Machine-learning estimates for possibly hypothetical materials (not calculations).

Calculations on the Mg_Hf defect in Mg3HfO5 (P21/c) (in the growth limit that most favours this defect) with ML-r²SCAN with HSE06 band edges (remark: further charges may be stable) yield a formation energy with Fermi level in mid gap of -0.08 eV.

Calculations on Ru on Cu's site in CuBeGaSe3 (Cm) (in the growth that favours it most) with ML-r²SCAN with HSE06 band edges (remark: further charges may be stable) yield a formation energy with Fermi level in mid gap of 2.65 eV.

Calculations on the In_Cd defect in ordered Mg0.8Cd0.2S (I-4m2) (in the growth limit that most favours this defect) with ML-r²SCAN with HSE06 band edges (remark: further charges may be stable) yield a formation energy with Fermi level in mid gap of -0.24 eV.

With ML-r²SCAN with HSE06 band edges, we obtain for the V_S defect in thorium oxysulfide (ThOS) (P213) (in the growth limit that most favours this defect) (remark: further charges may be stable) a formation energy with Fermi level in mid gap of 0.18 eV.

Calculations on Zr on La's site in LaNbO4 (I41/a) (in the growth that favours it most) with ML-r²SCAN with HSE06 band edges (remark: further charges may be stable) yield a formation energy with Fermi level in mid gap of -0.23 eV.

Calculations on the H_i defect in Cs3Y2Br9 (R-3c) (in the growth limit that most favours this defect) with ML-r²SCAN+rVV10 with HSE06 band edges (remark: further charges may be stable) yield a formation energy with Fermi level in mid gap of 2.13 eV.

Calculations on the H_i defect in YInGeS4 (P21) with an ML model of the study of a defect (r²SCAN, against HSE06's band edges) (remark: further charges may be stable) yield a defect's formation energy in mid-gap, under the growth that favours it of 1.29 eV.

With ML-r²SCAN with HSE06 band edges, we obtain for Li on Zn's site in ZnO (P63mc) (in the growth that favours it most) (remark: further charges may be stable) a formation energy with Fermi level in mid gap of 0.78 eV.

With ML-r²SCAN with HSE06 band edges, we obtain for Cr on Mg's site in MgAl2O4 (Cmcm) (in the growth that favours it most) (remark: further charges may be stable) a formation energy with Fermi level in mid gap of 0.92 eV.

With ML-r²SCAN+rVV10 with HSE06 band edges, we obtain for P vacancy in MgGeAsP (I212121) (in the growth that favours it most) (remark: further charges may be stable) a formation energy with Fermi level in mid gap of 2.18 eV.

Calculations on Li on In's site in Cs2LiInAs2 (Cmce) (in the growth that favours it most) with ML-r²SCAN+rVV10 with HSE06 band edges (remark: further charges may be stable) yield a formation energy with Fermi level in mid gap of 0.47 eV.

Calculations on Bi on Fr's site in Fr2BiSbO6 (R-3) (in the growth that favours it most) with ML-r²SCAN with HSE06 band edges (remark: further charges may be stable) yield a formation energy with Fermi level in mid gap of 0.14 eV.